Sr2Mg3In (R-3m)
functional: ML-r2SCAN meta-GGA
ε1 at 633 nm: -11.1

Cs6ZnSb2Te (R-3m)
functional: ML-r2SCAN+rVV10 shifted to the HSE06 gap
η_max of an ideal 0.5 μm thick solar cell (direct transitions only): 17.8 %

Sr2CuGe (P21/m)
functional: ML-r2SCAN meta-GGA
energy of cohesion: 3.19 eV/atom

CoIn₂S₄ (I-4)
functional: ML-r2SCAN meta-GGA
phonon free energy at 298 K: -13 meV/atom

CsCu₂Sb (P4/nmm)
functional: ML-r2SCAN meta-GGA
energy of cohesion: 2.87 eV/atom

NbCo₃Ga₂ (P4/mmm)
functional: ML-r2SCAN meta-GGA
d(log moment)/d(log volume): 2.80

Cs₄Ba₂SnTe₃S₂ (P-1)
functional: ML-HSE06 hybrid DFT
estimated minimum vertical band gap in the presence of SOC: 2.38 eV

ZnGa2Te3Po (P1)
functional: ML-r2SCAN meta-GGA
longitudinal e_max: 0.12 C m⁻²

BaPd₂Ti₂O₇ (R32)
functional: ML-r2SCAN shifted to the HSE06 gap
η_max of an ideal 0.5 μm thick solar cell (direct transitions only): 1.1 %

SrY₂Te₄ (I-42d)
functional: ML-r2SCAN+rVV10
Poisson ratio (ν): 0.274

Mg3IrIn5 (P-62m)
functional: ML-r2SCAN meta-GGA
absorptive part of the interband relative permittivity at 3 eV: 13.2

SrScNiSi2 (I-4m2)
functional: ML-r2SCAN meta-GGA
longitudinal sound velocity: 5.85 km s⁻¹

Sr3P2 (Ia-3), at 300 K
functional: ML-r2SCAN meta-GGA
coherence contribution to lattice thermal conductivity in percent: 8.2

Sr₈In₉Fe₂Si₇Ge₇ (P6₃/mmc)
functional: ML-r2SCAN meta-GGA
−ε′/ε″ (633 nm): 0.01

TiNi₃Al₂ (P-3m1)
functional: ML-r2SCAN meta-GGA
reflectivity for light of wavelength 633 nm: 46.7 %

Sr₃LuGaAg₆F₃₀ (P2₁/c)
functional: ML-r2SCAN shifted to the HSE06 gap
estimated optical absorption onset relative to Eg: 0.057 eV

Ni₂GaV₃O₈ (R-3)
functional: ML-r2SCAN+U
phonon free energy at 298 K: 49 meV/atom

Zr₃Ir₃Al₂ (P6₃/mcm)
functional: ML-r2SCAN meta-GGA
ρλ along the most favorable axis: 12.9 ×10⁻¹⁶ Ω m²

K2LiAlBr6 (Fm-3m)
functional: ML-r2SCAN meta-GGA
linear pressure coefficient of Eg: 56 meV/GPa

NaCl-type GdSb(100) contact on cubic InSb(100)
functional: ML-r2SCAN+rVV10 with HSE06 band edges
remark: this method failed a lab check; 4f levels left out
ΦBp: -0.04 eV

AlB2-type ThNi₂(10-11) contact on orthorhombic SrCO₃(101)
functional: ML-r2SCAN+rVV10 with HSE06 band edges
remark: this method failed a lab check
ΦBp: 4.95 eV

Mg₂₀Al₁₂Ga₄Ag₃Se (I-4m2)
functional: ML-r2SCAN meta-GGA
absorptive part of the interband relative permittivity at 3 eV: 10.2

BeZn₃Te₂O₁₀ (P4/mmm)
functional: ML-r2SCAN meta-GGA
phonon free energy at 100 K: 72.2 meV/atom

SrMgO(BO₃) (Pnma), temperature: 300 K
functional: ML-r2SCAN+U
phonon frequency below which 90% of the heat is carried: 193 cm^-1